Task: estimate the ML-r2SCAN+rVV10 result for amorphous P69Ca31 oxynitride with 14% N (remark: a learned potential made the glass).
Answer: mass density 2.9 g/cm³

Task: estimate the ML-r2SCAN+rVV10 result for amorphous 61.1SiO2·17.8K2O·9.6Na2O·11.5SrO (remark: a learned potential made the glass).
Answer: mass density 2.6 g/cm³